Surrogate-model predictions for known or invented materials (not first-principles results):

ML-r2SCAN+rVV10 run on Al3Sc(111)/Li2SiO3(100) interface (remark: this method failed a lab check) finished: work of separation = 0.51 J/m²